Machine-learning estimates, not calculations

surrogate r2SCAN+rVV10 run on hexagonal NbAu2 (10-10)/orthorhombic GeSe (100) stack (remark: this method failed a lab check: work of separation) finished: W_sep = 2.6 J/m2
surrogate r2SCAN+rVV10 run on face-centered cubic Th (100)/cubic ScAl3 (111) stack finished: W_sep = 2.3 J/m2
surrogate r2SCAN+rVV10 run on Im-3m Cs(111) on P63/mmc Li3P(10-10) (remark: this method failed a lab check: work of separation) finished: W_sep = 0.3 J/m2
surrogate r2SCAN+rVV10 run on Ni (001)/CoSi (110) interface (remark: this method has passed no lab check, and failed one on pairs that react) finished: W_sep = 4.2 J/m2
surrogate r2SCAN+rVV10 run on Pm-3m CsCl(110) on P-4m2 InGaP2(100) [zincblende (110)] finished: W_sep = 0.4 J/m2
surrogate r2SCAN+rVV10 run on cubic CoSi (100)/tetragonal NaMgAs (001) stack (remark: this method failed a lab check: work of separation) finished: W_sep = 1.2 J/m2
surrogate r2SCAN+rVV10 run on orthorhombic YSi (001)/orthorhombic CuSe2 (001) stack finished: W_sep = 2.3 J/m2
surrogate r2SCAN+rVV10 run on cubic NdSe (100)/cubic MgRh2O4 (100) stack (remark: this method failed a lab check: work of separation) finished: W_sep = 4 J/m2
surrogate r2SCAN+rVV10 run on orthorhombic CuSe2 (010)/tetragonal LaCuOSe (100) stack (remark: this method failed a lab check: work of separation) finished: W_sep = 0.5 J/m2
surrogate r2SCAN+rVV10 run on hexagonal TiSe (10-10)/tetragonal AlGaAs2 (100) [zincblende (110)] stack (remark: this method failed a lab check: work of separation) finished: W_sep = 0.5 J/m2
surrogate r2SCAN+rVV10 run on hexagonal Zr5Si3 (10-10)/hexagonal close-packed Os (0001) stack finished: W_sep = 5.1 J/m2
surrogate r2SCAN+rVV10 run on P4/mmm TiAl(001) on Fd-3m SrPd2(100) finished: W_sep = 3.6 J/m2